Rough figures, taken from calculations and perturbed at random

## β-Ga2O3 (No. 12), Li_Ga-Al_Ga
approximate HSE06 results
E_b (> 0 is attractive) for Fermi level at the host's own trapped hole's level: 0.17 eV

## A-type La2O3, Hf_La-Hf_La
approximate HSE06 results
E_b (> 0 is attractive) for (Hf_La-Hf_La)^•• from Hf_La^• + Hf_La^•: 0.2 eV

## HfSiO4 (I41/amd), La on Hf's site next to N on O's site
approximate HSE06 results
E_b (> 0 is attractive) for (La_Hf-N_O)′′ from La_Hf′ + N_O′: -0.72 eV

## alpha-quartz SiO2, F_i-F_O
approximate HSE06 results
remark: F_i can rearrange into a lower defect
E_b (> 0 is attractive) for (F_O-F_i)′′ from F_O′ + F_i′: -0.83 eV

## diamond cubic Si, Bi_Si-Al_Si
approximate HSE06 results
E_b (> 0 is attractive) for neutral pair from neutral constituents: 1.71 eV

## hexagonal BN, V_B-C_B
approximate HSE06 results
remark: v_B can rearrange into a lower defect
E_b (> 0 is attractive) for E_F = E_v + E_g/2: 1.61 eV

## cubic ZnS, V_Zn-V_S
approximate HSE06 results
E_b (> 0 is attractive) for neutral pair from neutral constituents: 3.77 eV

## 2H-AlN, Y_Al-Ti_Al
approximate HSE06 results
E_b (> 0 is attractive) for E_F = E_v + E_g/2: 0.09 eV

## ordered Hf0.5Zr0.5O2 (No. 7), V_Hf-Ta_Hf, an ordered alloy
approximate HSE06 results
remark: Ta_Hf–v_Hf(-5) may not be converged; v_Hf can rearrange into a lower defect
E_b (> 0 is attractive) for (Ta_Hf-V_Hf)′′′′′ from Ta_Hf′ + V_Hf′′′′: -0.3 eV

## rutile TiO2 (No. 136), V_O-Al_Ti
approximate HSE06 results
remark: sensitive to the host's soft mode
E_b (> 0 is attractive) for (Al_Ti-V_O)^× from Al_Ti′ + V_O^•: 0.14 eV

## zinc-blende ZnTe, H_i-P_Te
approximate HSE06 results
E_b (> 0 is attractive) for n-type limit, E_F = E_c: -0.02 eV

## rock-salt MgO, N_i diffusion, singly negative
approximate r2SCAN results
3D migration barrier: 1.31 eV

## alpha-SnO (No. 129), V_O-Y_Sn
approximate HSE06 results
remark: Y_Sn–v_O(+3) has rearranged away from the named sites
E_b (> 0 is attractive) for p-type limit, E_F = E_v: -0.08 eV

## c-BAs, V_As center
approximate HSE06 results
remark: v_As(+1) can rearrange into a lower defect; v_As(0) can rearrange into a lower defect
charge-state transition level (+/0) referenced to the VBM: 0.91 eV

## cubic Y2O3 (No. 206), V_O-Zr_Y
approximate HSE06 results
E_b (> 0 is attractive) for (Zr_Y-V_O)^•• from Zr_Y^• + V_O^•: -0.48 eV

## ferroelectric orthorhombic HfO2, Si_Hf-F_O
approximate HSE06 results
E_b (> 0 is attractive) for (F_O-Si_Hf)′ from F_O^• + Si_Hf′′: 1.07 eV

## NiSi2 (Fm-3m), H migration by the interstitial mechanism, fluorite-type
approximate r2SCAN results
remark: The final single points moved r2SCAN's barrier by +0.24 eV, so it depends on the k-points, or on which electronic state a run finds
3D migration barrier: 0.61 eV

## zinc-blende GaP, Ru_i diffusion, doubly positive
approximate r2SCAN results
remark: At the highest saddle the closed shell isn't the lowest electronic state; If the spin changes on the way, to 2 unpaired electrons, the barrier in r2SCAN in the smaller cell could be as low as 1.57 eV
3D migration barrier: 1.64 eV

## bixbyite In2O3 (No. 206), Ga_In-C_O
approximate HSE06 results
E_b (> 0 is attractive) for neutral pair from neutral constituents: 1.43 eV

## zinc-blende Si0.5Ge0.5 (No. 216), O_i-Sn_Ge, an ordered alloy
approximate HSE06 results
remark: Sn_Ge–O_i(0) can rearrange into a lower defect; Sn_Ge(0) can rearrange into a lower defect
E_b (> 0 is attractive) for neutral pair from neutral constituents: -0.35 eV

## cubic GaAs, V_As-Mg_Ga
approximate HSE06 results
charge-state transition level (2+/0) referenced to the VBM: -0.11 eV

## zinc-blende ZnSe, Na_i diffusion, singly positive
approximate HSE06 results
3D migration barrier: 1.13 eV

## α-Al2O3, Cu_i-Mg_Al
approximate HSE06 results
remark: Mg_Al–Cu_i can rearrange into a lower defect
charge-state transition level (+/0) referenced to the VBM: 3.27 eV

## wurtzite GaN, K_i diffusion, singly positive
approximate r2SCAN results
migration barrier in the (0 0 1) plane: 0.12 eV